# Neural-network predictions for materials that may not exist (not first-principles results)

Calculations on InHgBTe2Se2 [C2] with ML-r²SCAN+rVV10 yield a CBM effective mass of 0.20 m_0.
Calculations on CoMg2Cs2O4 [P-1] with ML-r²SCAN+U yield a CBM effective mass of 0.7 m_0.
Calculations on LaNaSe2 [I41/amd] with ML-r²SCAN+rVV10 yield a CBM effective mass of 0.6 m_0.
With ML-HSE06+SOC, we obtain for ScSiSe3 [P-31m] a CBM effective mass of 0.8 m_0.
Calculations on ordered Hf0.9375Zr0.0625O2 [Cmm2] with ML-r²SCAN yield a CBM effective mass of 1.8 m_0.
With ML-r²SCAN, we obtain for Na4SbO5H [Pnma] a CBM effective mass of 0.5 m_0.
With ML-r²SCAN+rVV10, we obtain for LaFrTe2 [R-3m] a CBM effective mass of 0.5 m_0.
Calculations on Pu3Sr4O10 [I4/mmm] with ML-r²SCAN yield a CBM effective mass of 7 m_0.
Calculations on Rb6BrCl5 [C2/m] with ML-r²SCAN+rVV10 yield a CBM effective mass of 0.4 m_0.
With ML-r²SCAN, we obtain for Re3GaSeBr10 [P3m1] a CBM effective mass of 6 m_0.
With ML-r²SCAN, we obtain for TaSr2O3N [Cmcm] a CBM effective mass of 0.4 m_0.
Calculations on FrPtS2O8 [P-1] with ML-r²SCAN yield a CBM effective mass of 10 m_0.
Calculations on Pb2Y2O7 [C2/m] with ML-r²SCAN yield a CBM effective mass of 0.4 m_0.
With ML-r²SCAN+U, we obtain for PuNaCsF6 [P-31c] a CBM effective mass of 48 m_0.
With ML-r²SCAN, we obtain for ordered Cd0.25Zn0.75Se [P-43m] a CBM effective mass of 0.12 m_0.
With ML-r²SCAN, we obtain for ZnCd2S3 [Cmc21] a CBM effective mass of 0.18 m_0.
With ML-r²SCAN+rVV10, we obtain for In4KBr5 [Immm] a CBM effective mass of 0.4 m_0.
With ML-r²SCAN, we obtain for Pr3RuO7 [Amm2] a CBM effective mass of 2.5 m_0.
With ML-r²SCAN+rVV10, we obtain for NaH4I [Immm] a CBM effective mass of 0.6 m_0.
Calculations on ZrCr2ZnSe6 [Cm] with ML-r²SCAN+rVV10 yield a CBM effective mass of 1.0 m_0.
With ML-r²SCAN+rVV10, we obtain for Bi8Yb4La3SrRb2K6 [P21] a CBM effective mass of 0.7 m_0.
With ML-r²SCAN, we obtain for CoCaKH6 [F-43m] a CBM effective mass of 0.8 m_0.
Calculations on BaHf6Zr4As2O26 [C2/c] with ML-r²SCAN yield a CBM effective mass of 2.0 m_0.
Calculations on GaIn3SbP3 [I-42m] with ML-r²SCAN+rVV10 yield a CBM effective mass of 0.07 m_0.
Calculations on Bi8Cr4Tl9K3S24 [P-1] with ML-r²SCAN+rVV10 yield a CBM effective mass of 1.0 m_0.
Calculations on Rb3TaPoSe3 [R3m] with ML-r²SCAN+rVV10 yield a CBM effective mass of 1.4 m_0.
Calculations on C26H20N6 [P-1] with ML-r²SCAN+rVV10 yield a CBM effective mass of 5 m_0.
Calculations on PaCuSe2 [P21/c] with ML-r²SCAN yield a CBM effective mass of 2.7 m_0.
With ML-r²SCAN+rVV10, we obtain for EuRbI3 [Cmcm] a CBM effective mass of 0.6 m_0.
With ML-r²SCAN+rVV10, we obtain for P-WCu2S4 a CBM effective mass of 1.3 m_0.
Calculations on Sr6Sb3P [P21/c] with ML-r²SCAN+rVV10 yield a CBM effective mass of 0.22 m_0.
With ML-r²SCAN, we obtain for CsV3O12Se2 [P63] a CBM effective mass of 11 m_0.